{"formula": "rubidium chromium oxide Rb2Cr2O7", "sg": "No. 12", "xc": "ML-DFT (PBEsol)", "predicted band gap [eV]": 2.48}